ML-HSE06 gives Eu3InN (Imma) an estimated band gap of 0.00 eV.
ML-r²SCAN+U predicts that a (100)-oriented monoclinic Ca₈Mg₃ZnMo₄O₂₄ surface (No. 7) has a surface energy of 1.17 J/m².
ML-r2SCAN predicts that hexagonal niobium arsenide (No. 187) has a shear modulus of 102 GPa.
ML-r2SCAN predicts that the (110) facet of orthorhombic hafnium cobalt silicide (Hf₃Co₄Si₄) (No. 71) has a work function of 3.96 eV.
ML-HSE06 predicts that N on Sb's site in SbF3 (R-3) (remark: further charges may be stable) has a transition level above valence band (0/-1) of 2.73 eV.
ML-r²SCAN+rVV10 with HSE06 band edges predicts that monolayer SnS on In(001) (remark: this method failed a lab check) has an electron barrier of 0.81 eV.
ML-r²SCAN+rVV10 predicts that monoclinic RbTlGe₂Cl₆ (No. 15) has a formation energy of -1.30 eV per atom.
ML-r2SCAN predicts that amorphous SiO2/HfO2 with an oxide layer of 75% U and 25% B (remark: a learned potential made the glass; this method failed a lab check; the HfO2 is largely crystalline) has a threshold shift of -0.277 V.
ML-r²SCAN with HSE06 band edges predicts that the Ge_As defect in monoclinic SrTe₂As₂ (No. 10) (remark: further charges may be stable) has a transition level above valence band (0/-1) of 0.08 eV.
ML-DD-RSH-CAM gives tetragonal Cs₂HfI₅Cl (No. 107) an estimated band gap of 3.83 eV.
ML-r²SCAN+rVV10 predicts that K2NbRhS4 (Fddd) has an electron effective mass of 3.3 electron masses.
ML-r2SCAN gives the (0001) surface of As2Te3 (R-3m) an ionization energy of 5.02 eV.